Estimated by a model fitted to DFT

According to estimated hybrid DFT (HSE06), the complex formed by a Hf vacancy and an Al-on-Hf substitution in o-HfO₂ in No. 29 (remark: shallow levels aren't counted) has a transition level above valence band (0/-1) of 1.27 eV.